Surrogate-model predictions for real and hypothetical materials (not calculations).

TbNi₄Ta [Cmmm, #65] | ML-DFT-r2SCAN | bulk resistivity at room temperature 22 micro-ohm cm
Sc₄MgAgZn₂ [R3̄m, #166] | ML-DFT-PBEsol | bulk resistivity at room temperature 39 micro-ohm cm
Ca3Ni2 [I4/mmm] | ML-DFT-r2SCAN | bulk resistivity at room temperature 16 micro-ohm cm
Sc₂HfNbOs₄ [P4/mmm, #123] | ML-DFT-r2SCAN | bulk resistivity at room temperature 3.7 micro-ohm cm
Nb₆Ag₅Te₂₀Pt₄ [I4̄3m, #217] | ML-DFT-r2SCAN | bulk resistivity at room temperature 220 micro-ohm cm
Ta5Ga4Sn3O3 [I4/mcm] | ML-DFT-PBEsol | bulk resistivity at room temperature 63 micro-ohm cm
LaPd₃P₉ [C2/m, #12] | ML-DFT-r2SCAN | bulk resistivity at room temperature 62 micro-ohm cm
Ba₃CaPd₂ [C2/m, #12] | ML-DFT-PBEsol | bulk resistivity at room temperature 43 micro-ohm cm
CeC2 [C2/c] | ML-DFT-r2SCAN | bulk resistivity at room temperature 25 micro-ohm cm
YGa₃TePt [R3̄m, #166] | ML-DFT-r2SCAN | bulk resistivity at room temperature 50 micro-ohm cm
Hf₂VC₃S [Cmcm, #63] | ML-DFT-r2SCAN | bulk resistivity at room temperature 40 micro-ohm cm
Ca₅Ga₅Sn [P6̄m2, #187] | ML-PBEsol+SOC | bulk resistivity at room temperature 53 micro-ohm cm
CaTa₃Ge₆RhC₂ [Amm2, #38] | ML-DFT-PBEsol | bulk resistivity at room temperature 51 micro-ohm cm
LaFeSi [P4/nmm, #129] | ML-DFT-PBEsol | bulk resistivity at room temperature 89 micro-ohm cm
HfTiN₂ [P4/mmm, #123] | ML-DFT-r2SCAN | bulk resistivity at room temperature 21 micro-ohm cm
HfCuGe₂ [P4/nmm, #129] | ML-PBEsol+SOC | bulk resistivity at room temperature 22 micro-ohm cm